Estimates from a network trained on simulations:

We ran ML-r2SCAN+U on Cu3Cr4(PO4)6 (space group P-1, No. 2) (at 300 K) and found that its isotopically pure lattice thermal conductivity is 5 W/(m K).
We ran ML-r2SCAN+U and HSE06 on MnZr(BO3)2 (space group R-3, No. 148) and found that its static permittivity is 13.